Machine-learning estimates, not calculations

According to estimated HSE06, the 1NN complex of B substituting for C with the Cd-on-Si substitution in 4H-SiC (remark: shallow levels aren't counted) has a 0/-1 level below the conduction band minimum of 2.28 eV.